Learned estimates of DFT results for real and hypothetical materials (not calculations)

Formula	Symmetry	Case	Functional	Remark	Defect formation energy with EF halfway between the VBM and CBM [eV]
Ca2CuZn2P3	P63/mmc	interstitial Au, in the growth that favours it most	ML-r²SCAN with HSE06 band edges	further charges may be stable	2.15